Estimated by a model fitted to DFT

According to surrogate HSE06, Ag occupying one Si site paired with Y on the Si sublattice at nearest-neighbour distance in β-Si3N4 (remark: shallow levels aren't counted) has a ε(-3/-4) − E_V of 3.68 eV.

According to estimated HSE06, Cl on O's site next to Sb on Zr's site in m-ZrO2 (remark: shallow levels aren't counted) has a ε(0/-1) − E_V of 4.9 eV.